Estimates for ideal, clean interfaces

formula & theory & remark & result \\
\hline
P63/m Nb3Te4(10-10) on Pnma GdGaO3(001) & ML-r²SCAN+rVV10 & this method failed a lab check: work of separation & work of separation per unit area 1.25 J/m2 \\
Co (0001) on top of LaInO3 (001) & ML-r²SCAN+rVV10 & this method failed a lab check: a work of adhesion's change between two substrates & interface separation energy 1.81 J/m2 \\
Fm-3m VN(100) on Fm-3m SrO(100) & ML-r²SCAN+rVV10 & this method failed a lab check: work of separation & work of separation per unit area 0.75 J/m2 \\
Fm-3m Rh(111) on Fm-3m Co2FeAl(110) & ML-r²SCAN+rVV10 & - & work of separation per unit area 4.81 J/m2 \\
Na (100) on top of LaRu2 (100) & ML-r²SCAN+rVV10 & - & work of separation per unit area 1.18 J/m2 \\
Ti5Si3 (10-10) on top of YRh2 (110) & ML-r²SCAN+rVV10 & - & work of separation per unit area 5.06 J/m2 \\
HfRu (100) on top of Mg (10-11) & ML-r²SCAN+rVV10 & - & work of separation per unit area 3.56 J/m2 \\
Ti3Se4 (10-10) on top of InGaAs2 (100) [zincblende (110)] & ML-r²SCAN+rVV10 & this method failed a lab check: work of separation & work of separation per unit area 0.96 J/m2 \\
InSe (0001) [P6_3/mmc] on top of hexagonal CdS (10-10) & ML-r²SCAN+rVV10 & - & work of separation per unit area 0.32 J/m2 \\
Nb3Au (100) on top of hexagonal GaN (10-10) & ML-r²SCAN+rVV10 & this method failed a lab check: work of separation & work of separation per unit area 3.41 J/m2 \\
WSi2 (001) on top of CuGaS2 (101) & ML-r²SCAN+rVV10 & this method failed a lab check: work of separation & work of separation per unit area 1.56 J/m2 \\
Rh (111) on top of W5Si3 (101) & ML-r²SCAN+rVV10 & - & work of separation per unit area 5.36 J/m2 \\